ML estimates for materials that may not exist (not calculations):

[ML-r2SCAN shifted to the HSE06 gap] monoclinic Al1 K1 O8 Se2 (C2/m): ideal solar cell efficiency for a 0.5 μm thick absorber with direct absorption only = 0 %
[ML-r2SCAN shifted to the HSE06 gap] triclinic Cs1 O10 Sb2 Ti2 Tl1 (P-1): ideal solar cell efficiency for a 0.5 μm thick absorber with direct absorption only = 0 %
[ML-r2SCAN shifted to the HSE06 gap] Cu2Co3O5 (R3m): ideal solar cell efficiency for a 0.5 μm thick absorber with direct absorption only = 6 %
[ML-r2SCAN shifted to the HSE06 gap] monoclinic F2 Hg1 K1 (Pm): ideal solar cell efficiency for a 0.5 μm thick absorber with direct absorption only = 0 %
[ML-r2SCAN+rVV10 shifted to the HSE06 gap] orthorhombic Cl3 Eu1 Rb1 (Cmcm): ideal solar cell efficiency for a 0.5 μm thick absorber with direct absorption only = 3 %
[ML-r2SCAN+rVV10 shifted to the HSE06 gap] GdAsCl6 (Pa-3): ideal solar cell efficiency for a 0.5 μm thick absorber with direct absorption only = 0 %
[ML-r2SCAN shifted to the HSE06 gap] trigonal F6 K2 Po1 (P-3m1): ideal solar cell efficiency for a 0.5 μm thick absorber with direct absorption only = 0 %
[ML-r2SCAN shifted to the HSE06 gap + spin-orbit coupling] cubic Be3 Mg1 Te4 (P-43m): ideal solar cell efficiency for a 0.5 μm thick absorber with direct absorption only = 4 %
[ML-r2SCAN+rVV10 shifted to the HSE06 gap] triclinic C4H8TeO8 (P-1): ideal solar cell efficiency for a 0.5 μm thick absorber with direct absorption only = 0 %
[ML-r2SCAN+rVV10 shifted to the HSE06 gap] orthorhombic Fr2 Pd1 Te2 (Immm): ideal solar cell efficiency for a 0.5 μm thick absorber with direct absorption only = 11 %
[ML-r2SCAN+U+rVV10 shifted to the HSE06 gap] NiPtI4 (P-1): ideal solar cell efficiency for a 0.5 μm thick absorber with direct absorption only = 19 %
[ML-r2SCAN+U shifted to the HSE06 gap] cubic F6 V1 W1 (Fm-3m): ideal solar cell efficiency for a 0.5 μm thick absorber with direct absorption only = 6 %